cubic AlAs₄In₃ in No. 215, vacancy-mediated In self-diffusion, ion charge: 3, path: the easiest | ML-HSE06 on a learned potential's paths | diffusion barrier: 1.6 eV
PtBi₂/ZnO (0001̄) interface | ML-r²SCAN with HSE06 band edges (remark: this method failed a lab check) | n-type Schottky barrier height: 0.8 eV
Hg0.625Zn0.375S0.8125Te0.1875/GaAs on AlAs0.4375Sb0.5625(001) | ML-HSE06+SOC (remark: this method failed a lab check) | band offset CBM(GaAs) − CBM(Hg₀.₆₂₅Zn₀.₃₇₅S₀.₈₁₂₅Te₀.₁₈₇₅): 0.5 eV
In₀.₃₁₂₅Al₀.₀₆₂₅Ga₀.₆₂₅P/GaAs, pseudomorphic on Ge(110) | ML-HSE06+SOC (remark: this method failed a lab check) | band offset VBM(In₀.₃₁₂₅Al₀.₀₆₂₅Ga₀.₆₂₅P) − VBM(GaAs): -0.5 eV
rhombohedral Ga₃InTi₂ in No. 166, (101̄7) slab | ML-r²SCAN | E_vac − E_F: 4.2 eV
monoclinic Ba₄PPt in No. 10 | ML-r²SCAN+rVV10 | formation energy from the elements: -0.8 eV per atom
amorphous Mg60Si28Ti12 oxide | ML-r²SCAN with HSE06's shift (remark: a learned potential made the glass; this method failed a lab check) | estimated Tauc bandgap E_g: 4.6 eV
CuZn (110) deposited on SrF₂ (111) (fluorite structure) | ML-r²SCAN+rVV10 with HSE06 band edges | n-type Schottky barrier height: 3.6 eV
monoclinic BiS₄Se in No. 5, Bi/Se site exchange, charge: 0 | ML-r²SCAN | formation energy of a close antisite pair: 0.5 eV
Ti6PdGe2 in P-62m | ML-r²SCAN | unscreened plasma frequency: 2.6 eV
MgSiO3 in C2/c, Al on Si's site | ML-HSE (remark: further charges may be stable) | trap level E_t − E_v (1−/0): 1.2 eV
HgSe in P3221, interstitial Hg, in the growth that favours it most | ML-r²SCAN+rVV10 with HSE06 band edges (remark: further charges may be stable) | defect formation energy E^f for a mid-gap Fermi level: 0.9 eV
monoclinic Cu₂GaPd₈ in No. 12 | ML-r²SCAN | shear modulus: 48 GPa
tetragonal CdP₄Si₂Zn in No. 82, Li substituting for Zn | ML-r²SCAN with HSE06 band edges (remark: further charges may be stable) | trap level E_t − E_v (1−/0): 0.0 eV
orthorhombic Ac₄LiO₈Pt in No. 65 | ML-r²SCAN (remark: without LO-TO splitting) | highest optical phonon frequency at Γ: 660 cm⁻¹
orthorhombic CaSi₂Sr₃ in No. 72 | ML-r²SCAN | hole effective mass: 0.6 mₑ